Machine-learning estimates for possibly hypothetical materials (not simulated directly):

LiCrTiO4 (P4122), neutral O vacancy, O-rich by ML-r2SCAN+U => formation enthalpy 5.6 eV
BaAsO₃ (P2₁/c), hydrogen at an interstitial site by ML-hybrid DFT (HSE06) (remark: further charges may be stable) => (+/0) CTL above the VBM 3.3 eV